Estimates from a network trained on simulations for materials that may not exist (not first-principles results).

We ran ML-r²SCAN+rVV10 on bilayer CrSbS3 (remark: this method failed a lab check) and found that its W_sep is 0.328 J m-2.

When the (100) surface of TiNb2Mo5 intermetallic (I4/mmm) is calculated with ML-r²SCAN, the work function φ is 4.35 eV.

When Na4Ge (sodium germanide) (I4/m) is calculated with ML-r²SCAN, the shear modulus of elasticity is 9.1 GPa.

When WNi4 on AlGaAs2(001) is calculated with ML-r²SCAN with HSE06 band edges (remark: this method failed a lab check), the φBn is 1.01 eV.

When amorphous GeSbSe (atomic ratio Ge:Sb:Se = 22:51:27) is calculated with ML-r²SCAN+rVV10 (remark: a learned potential made the glass), the tensile modulus is 31.9 GPa.

We ran ML-r²SCAN on the (001) surface of Mg31ReC48 (magnesium rhenium carbide) (Cm) (from the bulk band edges) and found that its ionization potential (IP) is 3.27 eV.

When Fm-3m TiN(100) on Pmn21 Cu2MgSiS4(010) is calculated with ML-r²SCAN+rVV10 with HSE06 band edges (remark: this method failed a lab check), the φBn is 0.68 eV.

When TiAl(101) on HfSiO4(101) (zircon structure) is calculated with ML-r²SCAN+rVV10 with HSE06 band edges, the φBn is 2.83 eV.

We ran ML-r²SCAN on Li16SiGe4Pb3O24 (R3m) (at 300 K) and found that its lattice thermal conductivity κ_pure of isotopically pure material is 4.8 W/(m K).

When Ni and Mg on each other's sites in MgNi3Si2 (P6/mmm) (charge: 0) is calculated with ML-r²SCAN, the total energy change on exchanging the positions of two nearby atoms is 2.29 eV.

We ran ML-r²SCAN+rVV10 on ordered InSe0.75S0.25 (Pmn21) and found that its formation energy is -0.58 eV/atom.

When the InxGa1−xAs (x = 0.875)–InxAl1−xP (x = 0.5625) heterointerface on a (001) GaP substrate is calculated with ML-HSE06 + spin-orbit coupling (remark: this method failed a lab check), the conduction band discontinuity ΔEc (positive if higher in In0.5625Al0.4375P) is 0.53 eV.

We ran ML-r²SCAN+rVV10 with HSE06 band edges on Fm-3m Ni(100) on R-3 NiTiO3(0001) (remark: this method failed a lab check) and found that its φBn is 1.33 eV.

We ran ML-r²SCAN on the (001) surface of Ag6ZnF12 (silver zinc fluoride) (I4/mmm) and found that its surface energy σ is 0.36 J m-2.

We ran ML-r²SCAN+U on Mn3Zr2O8 (manganese zirconium oxide) (Pnnm) and found that its shear modulus of elasticity is 60 GPa.

When In0.0625Ga0.9375Sb/In0.625Ga0.375P on InP(001) is calculated with ML-HSE06 + spin-orbit coupling (remark: this method failed a lab check), the conduction band discontinuity ΔEc (positive if higher in In0.625Ga0.375P) is -0.37 eV.

When Cu2NiF8 (copper nickel fluoride) (P21/c) is calculated with ML-r²SCAN+U, the mh is 9.0 mₑ.

When a film of BiInO3(110) on rhombohedral LaAlO3(11-20) is calculated with ML-r²SCAN+rVV10 with HSE06 band edges, the valence band discontinuity ΔEv (positive if higher in BiInO3) is 0.51 eV.

We ran ML-r²SCAN on Mg8Au2Sn intermetallic (Cm) and found that its K0 is 54 GPa.

We ran ML-DFT-LDA on the Zr4PRh4(001) surface (I4/m) and found that its surface energy σ is 1.88 J m-2.

When the neutral Al vacancy in Hf3AlN (hafnium aluminum nitride) (Cmcm) (aluminum chemical potential at its upper limit) is calculated with ML-r²SCAN, the ΔEf is 3.09 eV.

We ran ML-r²SCAN+rVV10 on GaBr (gallium bromide) (C2/m) and found that its predicted band-gap energy is 0.52 eV.

We ran ML-r²SCAN on Er3Mg35Sb4Se (Pmm2) and found that its shear modulus of elasticity is 25.5 GPa.

We ran ML-r²SCAN+rVV10 on a Sb2Te(0001)/TiN(100) stack, lattice match 2 (remark: this method failed a lab check) and found that its ideal work of separation is 0.69 J m-2.